Estimated by a model fitted to DFT

According to surrogate r2SCAN+rVV10, FePt(101) [P4/mmm] with a HgIn(011̄2) [R3̄m] overlayer has a work of separation of 2.2 J/m².
According to surrogate r2SCAN+rVV10, P-3m1 TiTe2(0001) on P4/nmm CaHCl(001) (remark: this method failed a lab check: work of separation) has a work of separation of 0.2 J/m².
According to surrogate r2SCAN+rVV10, BaMoO₃(100) [Pm3̄m] with an ErMg(110) [Pm3̄m] overlayer has a work of separation of 3.1 J/m².
At the surrogate r2SCAN+rVV10 level, NbSb₂(001) [C2/m] with a Na(110) [Im3̄m] overlayer shows a work of separation of 1.5 J/m².
At the surrogate r2SCAN+rVV10 level, GaS(0001) [P6₃/mmc] with a MoSi₂(001) [I4/mmm] overlayer (remark: this method failed a lab check: work of separation) shows a work of separation of 0.4 J/m².
According to surrogate r2SCAN+rVV10, Pm-3m CuAu3(110) on F-43m AlAs(110) (remark: this method failed a lab check: work of separation) has a work of separation of 1.8 J/m².
According to surrogate r2SCAN+rVV10, Fd-3m YIr2(100) on P4/nmm PbClF(001) (remark: this method failed a lab check: work of separation) has a work of separation of 0.9 J/m².
According to surrogate r2SCAN+rVV10, I4/mmm NbPd3(001) on Fm-3m YB12(100) has a work of separation of 5.3 J/m².
At the surrogate r2SCAN+rVV10 level, the Al(001)/Nb₂C(011̄2) interface (remark: this method has passed no lab check, and failed one on pairs that react) shows a work of separation of 3.1 J/m².
According to surrogate r2SCAN+rVV10, YP(100) [Fm3̄m] with a Cu(100) [Fm3̄m] overlayer has a work of separation of 1.9 J/m².
At the surrogate r2SCAN+rVV10 level, the W(110)/V-terminated SrVO₃(001) interface (remark: this method has passed no lab check, and failed one on pairs that react) shows a work of separation of 3.1 J/m².
At the surrogate r2SCAN+rVV10 level, La₂Zr₂O₇(110) [Fd3̄m] with a NbRu(101) [P4/mmm] overlayer (remark: this method failed a lab check: work of separation) shows a work of separation of 1.4 J/m².